Estimated by a model fitted to DFT

At the ML-predicted r²SCAN+rVV10 level, P6/mmm NbB2(11-20) on Fm-3m NbN(100) shows a work of separation W_sep of 2.63 J m⁻².
At the ML-predicted r²SCAN+rVV10 level, the V(110)/ilmenite-structured ZnTiO3(0001) interface (remark: this method failed a lab check: a work of adhesion's change between two substrates) shows a work of separation W_sep of 2.13 J m⁻².
At the ML-predicted r²SCAN+rVV10 level, the wurtzite CuI(10-10)/hexagonal CdS(10-10) interface shows a work of separation W_sep of 0.68 J m⁻².
According to ML-predicted r²SCAN+rVV10, the cubic LaPd3(110)/orthorhombic Ag2SO4(011) interface (remark: this method failed a lab check: work of separation) has a work of separation W_sep of 2.77 J m⁻².
According to ML-predicted r²SCAN+rVV10, the B2 TiTc(111)/trigonal Ho2O2Se(0001) interface (remark: this method failed a lab check: work of separation) has a work of separation W_sep of 2 J m⁻².
According to ML-predicted r²SCAN+rVV10, the tetragonal ZrH2(101)/orthorhombic RuSb2(010) interface (remark: this method failed a lab check: work of separation) has a work of separation W_sep of 1.58 J m⁻².
At the ML-predicted r²SCAN+rVV10 level, Ce(111) on Li3PO4(010) (lithiophosphate structure) (remark: this method failed a lab check: a work of adhesion's change between two substrates) shows a work of separation W_sep of 0.82 J m⁻².
At the ML-predicted r²SCAN+rVV10 level, P63/mcm Hf5Si3(10-10) on Fm-3m Rb2Se(110) (remark: this method failed a lab check: work of separation) shows a work of separation W_sep of 1.06 J m⁻².
At the ML-predicted r²SCAN+rVV10 level, the orthorhombic PtSi(101)/A15 Nb3Au(110) interface shows a work of separation W_sep of 4.28 J m⁻².
According to ML-predicted r²SCAN+rVV10, the cubic BaS(100)/sillenite Bi12GeO20(100) interface has a work of separation W_sep of 0.77 J m⁻².
At the ML-predicted r²SCAN+rVV10 level, I-43m Li3NbO4(100) on P4/nmm NdOCl(001) shows a work of separation W_sep of 0.33 J m⁻².
According to ML-predicted r²SCAN+rVV10, Pm-3m ScPd3(110) on I-42d ZnGeAs2(110) (remark: this method failed a lab check: work of separation) has a work of separation W_sep of 2.48 J m⁻².
According to ML-predicted r²SCAN+rVV10, CoAl(110) on BaO-ended BaZrO3(001) (cubic perovskite structure) (remark: this method failed a lab check: a work of adhesion's change between two substrates) has a work of separation W_sep of 0.83 J m⁻².
At the ML-predicted r²SCAN+rVV10 level, Pmmn Ag3Sn(001) on I4/mmm Na2HgO2(001) (remark: this method failed a lab check: work of separation) shows a work of separation W_sep of 0.44 J m⁻².
According to ML-predicted r²SCAN+rVV10, the L12 VRh3(110)/cubic LaNi2(110) interface has a work of separation W_sep of 4.37 J m⁻².
According to ML-predicted r²SCAN+rVV10, the tetragonal PaAs2(001)/cubic LaSe(100) interface has a work of separation W_sep of 1.14 J m⁻².